Predictions of a model fitted to DFT for known or invented materials (not simulated directly)

With ML-r2SCAN, quasi-harmonic to first order, we obtain for GdCoC2 [Amm2] a mean linear thermal expansion coefficient at 300 K from r2SCAN of 7.2 ppm/°C.
With ML-r2SCAN, quasi-harmonic to first order, we obtain for AuPt2Ni3 [P4/mmm] a mean linear thermal expansion coefficient at 300 K from r2SCAN of 12.3 ppm/°C.
Calculations on Bi2Ag2SrBaSe6 [Cmcm] with ML-DFT-r2SCAN yield an average linear thermal expansivity at T = 300 K of 18.7 ppm/°C.
Calculations on Ni2VMg [P4/mmm] with ML-r2SCAN, quasi-harmonic to first order yield a mean linear thermal expansion coefficient at 300 K from r2SCAN of 12.7 ppm/°C.
With ML-DFT-r2SCAN, we obtain for Pt12Ru3Fe12Ga3Ti2 [F-43m] an average linear thermal expansivity at T = 300 K of 9.7 ppm/°C.
Calculations on Ta4BC3 [Cmcm] with ML-r2SCAN, quasi-harmonic to first order yield a mean linear thermal expansion coefficient at 300 K from r2SCAN of 5.2 ppm/°C.
Calculations on BePd2 [I4/mmm] with ML-DFT-r2SCAN yield an average linear thermal expansivity at T = 300 K of 11.4 ppm/°C.
With ML-r2SCAN+rVV10, we obtain for BeMn15Ca7BaP16 [Cm] an average linear thermal expansivity at T = 300 K of 12.0 ppm/°C.
With ML-DFT-r2SCAN, we obtain for Be2Zn2SiGeS6 [P-1] an average linear thermal expansivity at T = 300 K of 7.6 ppm/°C.
With ML-r2SCAN, quasi-harmonic to first order, we obtain for V12Nb4Sr5N30O12 [P-1] a mean linear thermal expansion coefficient at 300 K from r2SCAN of 5.3 ppm/°C.
With ML-r2SCAN+rVV10, we obtain for platinum disulfide [P-3m1] an average linear thermal expansivity at T = 300 K of 8.8 ppm/°C.
With ML-DFT-r2SCAN, we obtain for Rh21V2B6 [Fm-3m] an average linear thermal expansivity at T = 300 K of 8.5 ppm/°C.
Calculations on Ni2NbTa [R-3m] with ML-r2SCAN, quasi-harmonic to first order yield a mean linear thermal expansion coefficient at 300 K from r2SCAN of 7.5 ppm/°C.
With ML-DFT-r2SCAN, we obtain for Mg9InAg3O3 [Pmmn] an average linear thermal expansivity at T = 300 K of 16.6 ppm/°C.
Calculations on HfS4 [Pbca] with ML-r2SCAN+rVV10 yield an average linear thermal expansivity at T = 300 K of 10.5 ppm/°C.
With ML-r2SCAN, quasi-harmonic to first order, we obtain for BeAlSiAs3 [Cc] a mean linear thermal expansion coefficient at 300 K from r2SCAN of 5.3 ppm/°C.
With ML-r2SCAN, quasi-harmonic to first order, we obtain for Re3Ca4Sr2C6 [P3] a mean linear thermal expansion coefficient at 300 K from r2SCAN of 8.6 ppm/°C.
With ML-r2SCAN, quasi-harmonic to first order, we obtain for SnMo3 [Pm-3n] a mean linear thermal expansion coefficient at 300 K from r2SCAN of 6.6 ppm/°C.
With ML-DFT-r2SCAN, we obtain for Si3Sn [P63/mmc] an average linear thermal expansivity at T = 300 K of 6.7 ppm/°C.
With ML-DFT-r2SCAN, we obtain for ZnSO3 [Pbca] an average linear thermal expansivity at T = 300 K of 12.9 ppm/°C.
With ML-DFT-r2SCAN, we obtain for Hf2OSb2 [I4/mmm] an average linear thermal expansivity at T = 300 K of 11.6 ppm/°C.
With ML-r2SCAN, quasi-harmonic to first order, we obtain for V4C2P [Cmcm] a mean linear thermal expansion coefficient at 300 K from r2SCAN of 6.9 ppm/°C.
With ML-r2SCAN, quasi-harmonic to first order, we obtain for Sn2PtRuNb2 [I-42d] a mean linear thermal expansion coefficient at 300 K from r2SCAN of 6.2 ppm/°C.
With ML-DFT-r2SCAN, we obtain for HgCu2CdS2 [C2] an average linear thermal expansivity at T = 300 K of 14.8 ppm/°C.